README: all listed values are machine-learned estimates of what the stated method would give and should not be cited as calculations or measurements. Some random noise has been added.

Method: ML-estimated r2SCAN meta-GGA; property: segregation energy (final minus initial energy as the dopant leaves the semiconductor interior for the best interface site); structure: interstitial chlorine at the junction of a-Y₀.₉Hf₀.₁O₁.₅₅ and SiGe₃(001) (remark: an idealized interface; a learned potential made the glass); value: -3.40 eV.
Entry for the Sb-vacancy pair (Sb(Zr)–V(Hf)) in ordered Hf₀.₅Zr₀.₅O₂ (Pc, #7, an ordered alloy): ML-estimated HSE06 hybrid DFT binding energy for neutral pair from neutral constituents (positive = bound) = 3.3 eV.
Next is a F interstitial neighboring a Ru interstitial (F_i–Ru_i) in zinc blende BN, where ML-estimated HSE06 hybrid DFT puts the Eb for neutral pair from neutral constituents (isolated defects minus complex) at 4.8 eV.
The dopant segregation energy (positive if the dopant prefers the semiconductor interior to every interface site) obtained with ML-estimated r2SCAN meta-GGA for the Hf_i defect at the interface of V₅Si₃ on Ge(100) (remark: an idealized interface) is about -2.7 eV.
For the interface segregation energy (referenced to the dopant inside the semiconductor, negative if the best interface site attracts it) for selenium on a host lattice site in the interfacial region of Ti₂Ga₃ (relaxed from COD 1522704)/Ge(111) (remark: an idealized interface), the ML-estimated r2SCAN meta-GGA value is about -1.9 eV.
For a system consisting of the Y–Co complex (YZn–CoZn) in zinc blende ZnTe, the ML-estimated HSE06 hybrid DFT binding energy (positive if they attract) (between neutral defects) is 0.8 eV.
System: a film of Ru(0001) on baddeleyite-structured HfO₂(-111) with hydrogen impurities at 6.9e14 cm⁻² at the interface (remark: not checked against measurements); functional: ML-estimated r2SCAN meta-GGA; work of separation after relaxation: about 0.74 J m-2.
In the case of F on Si's site next to interstitial Zr in diamond cubic Si (Fd-3m), the binding energy (positive if they attract) (between neutral defects) from ML-estimated HSE06 hybrid DFT is 2.8 eV.
The ML-estimated r2SCAN meta-GGA functional places the relaxed separation work for the interface between Au(111) and RuO₂(100) containing 1.0e15 chlorine atoms per square centimetre (remark: not checked against measurements) at 0.7 J m-2.
Checked the ML-estimated r2SCAN+rVV10 work of adhesion (energy per area to part the interface into relaxed surfaces, leaving the impurity where the energy is lower) for the Ru(0001)/baddeleyite-structured ZrO₂(-111) interface with carbon at 1/4 monolayer coverage (remark: this method failed a lab check: a work of adhesion's change between two substrates) and got 1.53 J m-2.
Going by ML-estimated r2SCAN+rVV10, the relaxed work of separation for Ta(110) in contact with HfC(001) across an interface containing 7.5 atoms of nitrogen per square nanometre (remark: this method has passed no lab check, and failed one on pairs that react) should be about 2.07 J m-2.
In the ML-estimated HSE06 hybrid DFT description of the (Sb_O + Hᵢ) complex in wurtzite beryllium oxide, the binding energy (positive if they attract) (between neutral defects) is 4.25 eV.
